compound & symmetry & theory & estimated Eg [eV] \\
\hline
Y₃Ir₂In & P4/mmm, No. 123 & ML-r2SCAN & 0.00 \\